{"formula": "MgBr2 (magnesium dibromide)", "sg": "P4_2/mnm", "xc": "ML-r2SCAN meta-GGA", "shear modulus [GPa]": 18.2}
{"formula": "Al4PdRu3", "sg": "Pmmm", "xc": "ML-r2SCAN meta-GGA", "shear modulus [GPa]": 120}